Calculated results with some random noise added

| Formula | Space group | Case | Method | Remark | Result |
|---|---|---|---|---|---|
| HfO2 | Pca21 | C_O-Ta_Hf pair | approximate HSE06 | C_O–Ta_Hf(+7) may not be converged; the host may rearrange around C_O–Ta_Hf(+5) | transition level above valence band (+7/+5) 2.13 eV |
| 4H-SiC | P63mc | C interstitial paired with an O_i interstitial | approximate HSE06 | - | transition level above valence band (-1/-2) 3.27 eV |